Every entry in this file is a machine-learned estimate of what the listed functional would return, not a calculated or measured result. Some random noise has been added.

Checked the ML-HSE06 association energy (neutral pair from neutral constituents, positive = bound) for a nitrogen-on-oxygen substitution adjacent to an interstitial fluorine atom (N_O–F_i) in rutile GeO2 (P4_2/mnm) and got 2.98 eV.
The ML-r2SCAN prediction for the solute segregation energy (energy with the dopant at its preferred interface site less that with it in the semiconductor) of Be occupying one Si site at the interface that Si(110) forms with Zn (remark: an idealized interface) is about -1.82 eV.
The ML-r2SCAN segregation energy for the Ti$_3$Rh$_5$/Si(110) heterointerface hosting Bi substituting for Si (remark: an idealized interface) is -1.06 eV.
Method: ML-HSE06; property: Eb (energy released on pairing) for neutral defects; structure: the (Bi_N + P_Al) complex in wurtzite AlN (P6₃mc, no. 186); value: about 0.82 eV.
For the fluorine-tin pair (F$_{\mathrm{i}}$–Sn$_{\mathrm{Ce}}$) in ceria (CeO$_2$), the binding energy (positive if they attract) (between neutral defects) at the ML-HSE06 level of theory is about 2.9 eV.
For MoTe$_2$ monolayer containing the C adatom and an extra N atom on the monolayer as nearest neighbours, ML-HSE06 gives the neutral complex binding energy as 1.5 eV.
Based on ML-HSE06, the E_bind for neutral defects (positive if bound) for the (S(i) + Zr(i)) complex in germanium is estimated at about 1.32 eV.
The short answer is that the ML-r2SCAN relaxed adhesion energy (work per area to split the interface, minimized over which surface keeps the impurity) for an overlayer of Au(111) on ReO$_3$(110) with 5.1 atoms/nm² of S at the buried interface (remark: not checked against measurements) is about 0.2 J m⁻².
The ML-r2SCAN functional places the best-site segregation energy (interface minus semiconductor interior) for the BaGe$_6$ (relaxed from COD 4341768)/Si(001) heterointerface hosting Mg on the Si sublattice (remark: an idealized interface) at -2.5 eV.
The ML-HSE06 data give the binding energy Eb for neutral defects (positive = bound) for Cu in an interstitial position complexed with Ni in an interstitial position in bromellite (BeO) as about 1.58 eV.
Density functional theory with ML-r2SCAN+rVV10 puts the relaxed work of separation for a film of Ag(111) on tetragonal zirconia-type ZrO$_2$(001) with N at a dose of 5.4e14 cm^-2 at the interface (remark: this method failed a lab check: a work of adhesion's change between two substrates) at 0.3 J m⁻².
We consider a film of Tl(0001) on PtCoO$_2$(11$\bar{2}$0) with a sheet density of 4.6e14 B atoms per cm² at the interface (remark: this method has passed no lab check, and failed one on pairs that react), for which the ML-r2SCAN+rVV10 separation energy per unit area (after relaxation, impurity kept on the side that minimizes the energy) is 0.9 J m⁻².
